Estimates, from a fitted model

compound | ML-estimated Young's modulus [gigapascals]
Hf0.99Nb0.01C0.967 (Fm-3m): 449
LaAl0.2Ni4.8: 162
Cu3Pb: 93
Cr4Co3S24P6: 52
H2Se (selenium hydride): 11.1
Ti0.4Al0.6N: 378
SnTaO2: 138
AlMn3N: 215
Zr6CoCl3N6: 159
FeMnNi: 159
Gd2Ga17: 92
H9AuC3: 14.4
La3Ga2Ni2O3: 117
Ti2GeN4 (Fd-3m): 346
Ti0.36Nb0.387P0.043V0.21N: 420
Cr3Cd2Br13: 27.6